{"compound": "cubic KZnF3(100)/hexagonal GdInO3(10-10) stack", "method": "ML-r2SCAN+rVV10", "shortest distance across [Å]": 1.90}
{"compound": "trirutile Bi2MgO6(100)/trigonal AgScSe2(10-10) stack", "method": "ML-r2SCAN+rVV10", "shortest distance across [Å]": 1.90}